## C<sub>14</sub>H<sub>17</sub>NO<sub>3</sub>(0 0 1) (space group Cc)
ML-RPBE results
ΔE_H (RPBE): 0.52 eV

## spinel cobalt orthogermanate(1 0 0)
an ML model of the study of adsorption in HSE06+D4 (starting from r2SCAN+rVV10's structures) results
O adsorption energy (HSE06+D4): 1.57 eV

## Sr<sub>4</sub>AlSn<sub>3</sub>(0 0 1) (space group Pmm2)
ML-r2SCAN meta-GGA results
adsorption energy of H<sub>2</sub>O calculated with the r²SCAN functional: -0.81 eV

## Y<sub>2</sub>Ag<sub>2</sub>Bi(0 1 0) (space group Cmmm)
ML-r2SCAN meta-GGA results
H adsorption energy (r2SCAN): -0.67 eV

## SrRhSi2 (space group P21/m), (100) surface
an ML model of the study of adsorption in HSE06+D4 (starting from r2SCAN's structures) results
E<sub>ads</sub> of CO (HSE06+D4): -1.52 eV

## V<sub>6</sub>Rh<sub>5</sub>Pd(0 0 1) (space group P2/m)
ML-RPBE results
ΔE_H (RPBE): -0.51 eV

## Sr<sub>2</sub>LaAlPd(0 3 1) (space group Cmmm)
ML-RPBE results
ΔE_O (RPBE): -2.74 eV

## CsTh<sub>2</sub>CoO<sub>6</sub>(1 0 2) (space group P4)
an ML model of the study of adsorption in HSE06+D4 (starting from r2SCAN's structures) results
H adsorption energy (HSE06+D4): -1.43 eV

## ZnCdAlTe<sub>3</sub>(0 1 0) (space group Cm)
an ML model of the study of adsorption in HSE06 (starting from r2SCAN+rVV10's structures) results
E<sub>ads</sub>(S) from HSE06: -0.09 eV

## CoRu<sub>7</sub>(1 0 0) (space group Fm-3m)
ML-r2SCAN meta-GGA results
adsorption energy of CO calculated with the r²SCAN functional: -2.33 eV

## IrCu(1 1 0) (space group Pm-3m)
ML-RPBE results
*CO adsorption energy ΔE from RPBE: -1.88 eV

## NdNi15Pd14H16 (space group P4), (001) surface
ML-RPBE results
ΔE_O (RPBE): 0.28 eV

## Sc3MnRh8 (space group R3m), (10-11) surface
ML-r2SCAN meta-GGA results
F adsorption energy (r2SCAN): -2.10 eV

## InAl<sub>2</sub>P<sub>3</sub>(1 0 1) (space group Cc)
ML-RPBE results
ΔE_O (RPBE): 0.22 eV

## Sc<sub>2</sub>WO<sub>6</sub>(0 0 1) (space group P2<sub>1</sub>2<sub>1</sub>2<sub>1</sub>)
an ML model of the study of adsorption in HSE06 (starting from r2SCAN's structures) results
E<sub>ads</sub>(F) from HSE06: 0.87 eV

## BaRh<sub>2</sub>Ga<sub>9</sub>(10-12) (space group P6/mmm)
ML-r2SCAN meta-GGA results
F adsorption energy (r2SCAN): -1.65 eV

## CaAu<sub>2</sub>Bi<sub>2</sub>(1 1 2) (space group P4/nmm)
an ML model of the study of adsorption in HSE06+D4 (starting from r2SCAN's structures) results
E<sub>ads</sub> of OH (HSE06+D4): -0.46 eV

## ZrGa2 (space group Cmmm), (100) surface
ML-r2SCAN meta-GGA results
H adsorption energy (r2SCAN): -0.08 eV

## MgZn2P2 (space group P-3m1), (10-11) surface
an ML model of the study of adsorption in HSE06 (starting from r2SCAN's structures) results
E<sub>ads</sub>(H) from HSE06: 0.95 eV

## SnAs<sub>2</sub>Te<sub>4</sub>(0001) (space group R-3m)
ML-r2SCAN meta-GGA results
adsorption energy of COOH calculated with the r²SCAN functional: 0.60 eV

## magnesium oxide (MgO) (space group P6<sub>3</sub>mc), (11-20) slab
ML-RPBE results
ΔE_S (RPBE): 0.38 eV

## C<sub>6</sub>H<sub>8</sub>N<sub>2</sub>O(1 0 -2) (space group P2<sub>1</sub>/c)
ML-r2SCAN meta-GGA results
H adsorption energy (r2SCAN): 0.67 eV

## KCu4(AsO4)3 (space group C2/c), (10-1) surface
an ML model of the study of adsorption in HSE06+D4 (starting from r2SCAN+rVV10's structures) results
O adsorption energy (HSE06+D4): 3.71 eV

## ZrCuTa(2 1 1) (space group Imma)
ML-RPBE results
ΔE_H (RPBE): -0.90 eV